Surrogate-model predictions

At the ML-estimated HSE level, a S_{O}-Fe_{i} pair in monoclinic HfO2 (space group P21/c) (remark: shallow levels aren't counted) shows a (4+/3+) level relative to the valence band maximum of 1.41 eV.
According to ML-predicted HSE, a Bi_{Si}-K_{i} pair in diamond cubic Si (space group Fd-3m) has a binding energy Eb (Bi_{Si} (q = 0) + K_{i} (q = +1) + e⁻ ⇌ (Bi_{Si}-K_{i}) (q = 0), energy released on pairing) of 0.11 eV.
At the estimated HSE level, a C_{Ga}-F_{N} pair in wurtzite GaN (space group P63mc) shows a binding energy Eb (C_{Ga} (q = +1) + F_{N} (q = 0) ⇌ (C_{Ga}-F_{N}) (q = +1), energy released on pairing) of 2.09 eV.
At the surrogate HSE level, an Al_{C}-As_{Si} pair in 4H-SiC (space group P63mc) shows a binding energy Eb (Al_{C} (q = +1) + As_{Si} (q = +1) ⇌ (Al_{C}-As_{Si}) (q = +2), energy released on pairing) of 0.33 eV.
According to surrogate HSE, a Ca_{Zr}-Zn_{Hf} pair in HfZrO4 (space group Pc) (ordered alloy phase) (remark: shallow levels aren't counted) has a (1-/2-) level's depth below the conduction band minimum of 4.24 eV.
At the estimated HSE level, an In_{Ti}-Mn_{Ti} pair in rutile TiO2 (space group P42/mnm) (remark: shallow levels aren't counted) shows a (1+/0) level relative to the valence band maximum of 0.48 eV.
According to estimated HSE, a vacancy of N next to interstitial K in wurtzite AlN (space group P63mc) (remark: shallow levels aren't counted) has a (1+/0) level relative to the valence band maximum of 3.68 eV.
At the surrogate r²SCAN level, migration of the Ge interstitial in zinc-blende InP (space group F-43m) (net charge +4) shows a migration barrier of 1.92 eV.
According to ML-HSE, an As_{Zr}-Si_{Zr} pair in monoclinic ZrO2 has a binding energy Eb (As_{Zr} (q = +1) + Si_{Zr} (q = 0) ⇌ (As_{Zr}-Si_{Zr}) (q = +1), energy released on pairing) of 0.66 eV.